Surrogate-model predictions

Q: What does ML-r2SCAN+rVV10 give for Li(110) deposited on MoN-terminated MoN(11−20) (remark: this method has passed no lab check, and failed one on pairs that react)?
A: The work of separation is 2.4 J/m2.

Q: What does ML-r2SCAN+rVV10 give for Ag(001) deposited on NaCl(110) (remark: this method failed a lab check: a work of adhesion's change between two substrates)?
A: The work of separation is 0.5 J/m2.

Q: What does ML-r2SCAN+rVV10 give for the fcc Rh(110)/rhombohedral Bi2Te3(0001) interface (remark: this method failed a lab check: work of separation)?
A: The work of separation is 2.3 J/m2.

Task: estimate the ML-r2SCAN+rVV10 result for Rh(111) deposited on B-terminated Ta2B(001) (remark: this method has passed no lab check, and failed one on pairs that react).
Answer: work of separation 5.3 J/m2

Task: estimate the ML-r2SCAN+rVV10 result for the fcc Rh(110)/α-Al(100) interface.
Answer: work of separation 4.9 J/m2

Task: estimate the ML-r2SCAN+rVV10 result for the hexagonal VP(10-10)/orthorhombic V3B4(001) interface.
Answer: work of separation 3.8 J/m2

Q: What does ML-r2SCAN+rVV10 give for the hexagonal MoC(11-20)/orthorhombic Ca2SiO4(010) interface (remark: this method failed a lab check: work of separation)?
A: The work of separation is 1.7 J/m2.

Q: What does ML-r2SCAN+rVV10 give for the cubic LaMg(110)/orthorhombic HfSi(001) interface?
A: The work of separation is 2.2 J/m2.

Task: estimate the ML-r2SCAN+rVV10 result for Im-3m Ta(100) on P6/mmm YCu5(0001).
Answer: work of separation 3.6 J/m2

Task: estimate the ML-r2SCAN+rVV10 result for the orthorhombic Co2Si(001)/cubic CdF2(111) interface (remark: this method failed a lab check: work of separation).
Answer: work of separation 0.8 J/m2

Task: estimate the ML-r2SCAN+rVV10 result for the tetragonal CuGaS2(110)/cubic CsBr(110) interface.
Answer: work of separation 0.4 J/m2

Q: What does ML-r2SCAN+rVV10 give for the trigonal PtSe2(0001)/rhombohedral AlF3(0001) interface (remark: this method failed a lab check: work of separation)?
A: The work of separation is 0.2 J/m2.

Task: estimate the ML-r2SCAN+rVV10 result for the C15 MgCu2(100)/rocksaline MgMoN2(0001) interface (remark: this method failed a lab check: work of separation).
Answer: work of separation 2.7 J/m2

Q: What does ML-r2SCAN+rVV10 give for Cu(111) deposited on LiCl(001) (remark: this method failed a lab check: a work of adhesion's change between two substrates)?
A: The work of separation is 0.4 J/m2.

Q: What does ML-r2SCAN+rVV10 give for the cubic K2O(110)/monoclinic As2Te3(201) interface?
A: The work of separation is 0.5 J/m2.

Q: What does ML-r2SCAN+rVV10 give for the tetragonal TaO2(110)/rhombohedral NaLuS2(0001) interface (remark: this method failed a lab check: work of separation)?
A: The work of separation is 0.6 J/m2.

Q: What does ML-r2SCAN+rVV10 give for Re(0001) deposited on Li2CO3(001) (remark: this method failed a lab check: a work of adhesion's change between two substrates)?
A: The work of separation is 0.4 J/m2.

Task: estimate the ML-r2SCAN+rVV10 result for Pnma TiSi(210) on F-43m BN(100) (remark: this method failed a lab check: work of separation).
Answer: work of separation 2.6 J/m2

Q: What does ML-r2SCAN+rVV10 give for the cubic Mo3Ga(110)/hcp Os(0001) interface?
A: The work of separation is 5.2 J/m2.

Q: What does ML-r2SCAN+rVV10 give for Ru(0001) deposited on CdF2(110) (remark: this method failed a lab check: a work of adhesion's change between two substrates)?
A: The work of separation is 1.4 J/m2.

Q: What does ML-r2SCAN+rVV10 give for the CrB-type NiB(111)/cubic MgAg(100) interface?
A: The work of separation is 2.5 J/m2.

Task: estimate the ML-r2SCAN+rVV10 result for Ir(111) deposited on IrSi(011) (remark: this method has passed no lab check, and failed one on pairs that react).
Answer: work of separation 3.8 J/m2

Q: What does ML-r2SCAN+rVV10 give for the hexagonal Ta2AlC(0001)/hexagonal Ti2AlC(0001) interface?
A: The work of separation is 5.7 J/m2.

Task: estimate the ML-r2SCAN+rVV10 result for Fm-3m Co2FeAl(110) on Pnma GdScO3(001) (remark: this method failed a lab check: work of separation).
Answer: work of separation 1.9 J/m2

Q: What does ML-r2SCAN+rVV10 give for the body-centered tetragonal In(001)/hexagonal WSe2(0001) interface (remark: this method failed a lab check: work of separation)?
A: The work of separation is 0.4 J/m2.

Task: estimate the ML-r2SCAN+rVV10 result for the orthorhombic Ag3Sn(021)/orthorhombic NbB(001) interface.
Answer: work of separation 2.6 J/m2

Task: estimate the ML-r2SCAN+rVV10 result for I41md TaAs(001) on Fm-3m Au(111).
Answer: work of separation 3.1 J/m2

Q: What does ML-r2SCAN+rVV10 give for the cubic InSb(100)/L-Mg2NF(001) interface?
A: The work of separation is 0.6 J/m2.

Q: What does ML-r2SCAN+rVV10 give for Fm-3m KI(100) on P63mc CuI(10-10)?
A: The work of separation is 0.2 J/m2.

Q: What does ML-r2SCAN+rVV10 give for the δ-Ni2Si(001)/monoclinic BaBiO3(111) interface (remark: this method failed a lab check: work of separation)?
A: The work of separation is 3.1 J/m2.

Q: What does ML-r2SCAN+rVV10 give for the α-Al(110)/tetragonal Ba2Nb5O9(001) interface?
A: The work of separation is 1.1 J/m2.

Task: estimate the ML-r2SCAN+rVV10 result for the orthorhombic SrCaGe(001)/rhombohedral RbHoSe2(11-20) interface.
Answer: work of separation 0.8 J/m2